Estimates from a network trained on simulations for possibly hypothetical materials

Q: What does ML-r²SCAN and r²SCAN+rVV10 give for tetragonal Cs2 Se3 in #128?
A: The high-frequency dielectric constant is 4.61.

Task: estimate the ML-r2SCAN result for Sr2Mn5Si4 in Fmmm.
Answer: formation energy -0.31 eV/atom

Q: What does ML-r2SCAN give for crystalline Ti3TaN4 on amorphous Al2O3 with 7 O/nm² between them (remark: a learned potential made the glass; this method failed a lab check)?
A: The effective work function is 5.82 eV.

Task: estimate the ML-r2SCAN result for amorphous SiO2/HfO2 with an oxide layer of 50% Ac and 50% Ti (remark: a learned potential made the glass; this method failed a lab check; the HfO2 is largely crystalline).
Answer: V_t shift -0.376 V

Q: What does ML-r²SCAN+rVV10 give for a film of ZrSi2 (010) on CaTe (100) (remark: this method failed a lab check)?
A: The ideal work of separation is 1.00 J/m2.

Q: What does ML-G0W0 with spin-orbit coupling give for monoclinic Al4 Ba1 O7 in #15?
A: The predicted band-gap energy is 6.77 eV.

Task: estimate the ML-r²SCAN with HSE06 band edges result for H-terminated diamond (001) with a LaNi3 overlayer (remark: this method failed a lab check).
Answer: φ_Bn 3.28 eV

Q: What does ML-r²SCAN+rVV10 give for Ge–Te–Se glass (64 at.% Ge, 19 at.% Te and 17 at.% Se) (remark: a learned potential made the glass)?
A: The volumetric mass density is 5.20 g cm⁻³.

Q: What does ML-r²SCAN+rVV10 with HSE06 band edges give for PdTe2 (0001) on an InN (0001)A substrate (remark: this method failed a lab check)?
A: The φ_Bn is -0.73 eV.

Q: What does ML-r²SCAN+rVV10 give for cubic O43 Ti17 Y6(110) in #216?
A: The specific surface energy is 1.31 J/m2.

Q: What does an ML model of a dielectric-dependent hybrid + SOC give for a SrTi0.25Hf0.75O3/LaScO3 heterostructure, strained to LaInO3 (001) (remark: this method failed a lab check)?
A: The band offset CBM(second layer) − CBM(first layer) is 1.46 eV.

Task: estimate the ML-r²SCAN, averaged at 300 K, over all directions result for orthorhombic copper strontium tin selenide in #62.
Answer: direction-averaged hole mass 1.12 mₑ

Task: estimate the ML-r2SCAN result for a dilute Al solute in Ta in Im-3m.
Answer: dissolution energy from the elemental solute -0.41 eV

Q: What does ML-RPBE give for rhombohedral Fe8 Ti3 Y1(11-20) in #160?
A: The C adsorption energy (RPBE) is 0.97 eV.

Q: What does ML-r2SCAN give for monoclinic Al1 Bi1 O4(20-1) in #12?
A: The specific surface energy is 0.79 J/m2.

Q: What does ML-LDA give for BaSc10AgAs2C7 in R3m?
A: The compression modulus is 111 GPa.

Q: What does ML-r2SCAN give for tetragonal Au2 Mg1 Sc2 in #127?
A: The predicted band-gap energy is 0.00 eV.

Q: What does ML-r²SCAN with HSE06's shift give for Sn–As–Se glass (28 at.% Sn, 23 at.% As and 49 at.% Se) (remark: a learned potential made the glass; this method failed a lab check)?
A: The predicted optical gap E_opt from Tauc extrapolation is 0.92 eV.

Q: What does ML-HSE06 + SOC give for a Ge/Al0.3125Ga0.6875As0.625P0.375 heterostructure, strained to GaAs (001) (remark: this method failed a lab check)?
A: The band offset VBM(first layer) − VBM(second layer) is 0.89 eV.

Task: estimate the ML model of a learned potential result for amorphous Ta64Al24As12 oxide.
Answer: volumetric mass density 5.61 g cm⁻³

Q: What does ML-r²SCAN with hybrid band edges give for the Zr0.7Al0.3O1.85/Si3Ge heterojunction (remark: a learned potential made the glass; this method failed a lab check)?
A: The band offset CBM(insulator) − CBM(semiconductor) is 1.53 eV.

Task: estimate the ML-r2SCAN result for monoclinic Hf5 K1 Se8(001) in #12.
Answer: work function φ 2.59 eV

Task: estimate the ML-r²SCAN+rVV10 result for a film of HfS2 (0001) on NbO (100) (remark: this method failed a lab check).
Answer: ideal work of separation 1.99 J/m2

Task: estimate the ML-r2SCAN result for tetragonal Ag3 Cl2 Cu1 Pd10 in #139.
Answer: ħω_p 3.19 eV